# ML estimates (not simulated directly)

(0001) Sc3NaS4 surface (R-3m) / ML-r2SCAN meta-GGA / work function: 1.55 eV
Zr26PoC8 (P-1), neutral Zr vacancy defect, Zr-rich / ML-r2SCAN meta-GGA / defect formation energy: 2.50 eV
(3 1 -2) Fe4LiC5 surface (C2/m) / ML-RPBE / adsorption energy of H by RPBE: -0.40 eV
Al2BaTe4 (I422) / ML-HSE06+D3 / energy of formation: -1.03 eV per atom
Ge4H8CdF4CeP2O4 (P3_221) / ML-r2SCAN+rVV10 / hole mass: 4.5 m_e
Cs2P2Se6 (Immm), cesium–phosphorus anti-site defect pair, charge: 0 / ML-r2SCAN meta-GGA / energy to exchange two nearby atoms: 3.60 eV
Al9Ni4Ge9 (P21/c), neutral Al vacancy, Al-rich / ML-r2SCAN meta-GGA / defect formation energy: 0.76 eV
ZnAlBO4 (P-1) / ML-r2SCAN meta-GGA / predicted band gap: 4.53 eV
Sc3BiO6 (Pc), at 300 K / ML-r2SCAN meta-GGA / isotopically pure lattice thermal conductivity: 2.68 W/(m K)
Au2GeMoO6 (P1) / ML-r2SCANh / energy of formation: -1.26 eV per atom
Ni6Fe6Be8ScB2 (P6/mmm) / ML-r2SCAN meta-GGA / predicted band gap: 0.00 eV
PrHg(110) [Pm-3m]/GdNbO4(110) [C2/c] interface / ML-r2SCAN+rVV10 (remark: this method failed a lab check) / work of separation: 1.43 J/m²